| Compound | Space group | Case | Theory | Remark | Result |
|---|---|---|---|---|---|
| La3AsS3 | P213 | - | ML-r2SCAN | without LO-TO splitting | highest zone-center phonon frequency 268 cm-1 |
| Fm-3m Ar(111) on Ia-3 In2O3(110) | - | - | ML-r2SCAN+rVV10 with HSE06 band edges | - | valence offset (film less substrate) -4.48 eV |
| Cs3KPt2H6 | I-4 | - | ML-r2SCAN+rVV10 | - | formation energy -0.36 eV/atom |
| Hf3Mn2NiTe6 | P-42m, #111 | - | ML-r2SCAN+rVV10 | - | bulk modulus 37.6 GPa |
| amorphous Sb43Ge24Sn23Zn10 oxide | - | - | ML-r2SCAN+rVV10 | a learned potential made the glass | Young's modulus 86 GPa |
| Y3Sc3AlFeO12 | P-1 | - | ML-r2SCANh | - | formation energy -3.58 eV/atom |
| Al3GeC | I4/mcm | Ge and Al on each other's sites, charge: 0 | ML-r2SCAN | - | energy to exchange two nearby atoms 1.60 eV |
| NaNb0.25Ta0.75O3/KTaO3 heterojunction, strained to SrTiO3 (001) | - | - | an ML model of a dielectric-dependent hybrid+SOC | this method failed a lab check | electron barrier from the first layer into the second -0.21 eV |
| P2_13 CoSi(111) with a P4/nmm ZrSiS(001) overlayer | - | - | ML-r2SCAN+rVV10 | this method failed a lab check | work of separation 1.59 J/m² |
| SrZrO3/Sr0.5Ba0.5HfO3 heterojunction, strained to K0.5Na0.5TaO3 (001) | - | - | an ML model of a dielectric-dependent hybrid+SOC | this method failed a lab check | electron barrier from the first layer into the second 0.11 eV |
| crystalline AgSr on amorphous Al2O3 | - | - | ML-r2SCAN | a learned potential made the glass; this method failed a lab check | effective work function 3.25 eV |
| Al0.375Ga0.625As0.875Sb0.125/GaAs0.8125P0.1875 on GaAs(001) | - | - | ML-HSE06+SOC | this method failed a lab check | hole barrier from the first layer into the second 0.09 eV |
| amorphous MgO-Al2O3-TiO2-SiO2 (molar ratio 47.1:17.6:25.9:9.4) | - | - | ML-HSE06 | a learned potential made the glass | estimated gap with tail states 4.61 eV |
| Al2SiAs2 | P3m1, #156 | neutral arsenic-site vacancy, As-rich | ML-r2SCAN+rVV10 | - | formation energy 3.91 eV |
| Ni(111)/Ta2O5(111) stack | - | - | ML-r2SCAN+rVV10 | this method failed a lab check | work of separation 1.32 J/m² |
| amorphous Ir47Al29Zr24 oxide | - | - | ML-r2SCAN+rVV10 | a learned potential made the glass | density 6.58 g/cm³ |